Predictions of a model fitted to DFT for possibly hypothetical materials (not simulated directly):

compound & symmetry & method & remark & top zone-centre optical mode [cm-1] \\
\hline
WMnP & Pnma & ML-r²SCAN & without LO-TO splitting & 429 \\
PrSCl & P4/nmm & ML-r²SCAN & without LO-TO splitting & 295 \\
Cd2InGaGe2N6 & I-42d, tetragonal & ML-r²SCAN & without LO-TO splitting & 761 \\
NdSO4 & P-1, triclinic & ML-r2SCAN+rVV10 & without LO-TO splitting & 1156 \\
Zr2Ta2Bi4C2O19 & P-1, triclinic & ML-r²SCAN & without LO-TO splitting & 1482 \\
Al16Si7Ge3TeSe9 & Pbcm, orthorhombic & ML-r2SCAN+rVV10 & without LO-TO splitting & 512 \\
Bi2SnTe4 & R-3m, rhombohedral & ML-r2SCAN+rVV10 & without LO-TO splitting & 142 \\
Ca3Mg2Mn3Br16 & P1, triclinic & ML-r2SCAN+U+rVV10 & without LO-TO splitting & 270 \\
Sr13Si14O & C2/m, monoclinic & ML-r²SCAN & without LO-TO splitting & 469 \\
Rb4NaCr2GaF14 & Fm-3m, cubic & ML-r2SCAN+U & without LO-TO splitting & 613 \\
KNaPtSiTe4 & I4/mcm, tetragonal & ML-r2SCAN+rVV10 & without LO-TO splitting & 360 \\
zinc dichloride & R-3m, rhombohedral & ML-r2SCAN+U+rVV10 & without LO-TO splitting & 282 \\
Nb2NiGeRuO8 & P2_1/c, monoclinic & ML-r²SCAN & without LO-TO splitting & 781 \\
MgCO3·3H2O nesquehonite & - & ML-r²SCAN & without LO-TO splitting & 3669 \\
YNi3In2 & P6/mmm, hexagonal & ML-r²SCAN & without LO-TO splitting & 254 \\
CuMgO2 & Cmmm, orthorhombic & ML-r²SCAN & without LO-TO splitting & 591 \\
B4AlN3 & P6_3/mmc, hexagonal & ML-r²SCAN & without LO-TO splitting & 1248 \\
MgAg2B2 & I4/mmm, tetragonal & ML-r²SCAN & without LO-TO splitting & 953 \\
Ag2MgGeTeSe3 & Cm, monoclinic & ML-r2SCANh & without LO-TO splitting & 296 \\
SrBeHfS(BS3)2 & R3, rhombohedral & ML-r²SCAN & without LO-TO splitting & 866 \\
Mn2PtSe6 & C2/m & ML-r2SCAN+rVV10 & without LO-TO splitting & 284 \\
boron monosulfide & P-6m2, hexagonal & ML-r2SCAN+rVV10 & without LO-TO splitting & 949 \\
CsKLuTe2S6 & Cm, monoclinic & ML-r2SCAN+rVV10 & without LO-TO splitting & 380 \\
CsMnAs & P4/nmm, tetragonal & ML-r2SCAN+rVV10 & without LO-TO splitting & 218 \\